Learned estimates of DFT results for real and hypothetical materials (not first-principles results).

With an ML model of a dielectric-dependent hybrid+SOC, we obtain for BaZrₓSn₁₋ₓO₃ (x = 0.5)/KTaO₃, strained to K₀.₅Na₀.₅NbO₃ (001) (remark: this method failed a lab check) a band offset CBM(KTaO₃) − CBM(BaZr₀.₅Sn₀.₅O₃) of -2.7 eV.